Learned estimates of DFT results for possibly hypothetical materials.

Formula, Symmetry, Case, Functional, Remark, Result
Bi2PSe6Y, P21/c, 300 K, ML-r2SCAN+rVV10, -, median lifetime (heat carriers) 9.9 ps
Ac2NbO8Ta, Cmc21, 300 K, ML-DFT (r2SCAN), -, lattice thermal conductivity 1.79 W/(m K)
La6P2SSn3, C2/m, -, ML-r2SCAN+rVV10, -, interband ε2 (3 eV) 9.6
B6Ba6O18SrZr, R-3, substitutional nitrogen impurity at the oxygen site, ML-r2SCAN with HSE06 band edges, further charges may be stable, transition level below conduction band (0/-1) 3.69 eV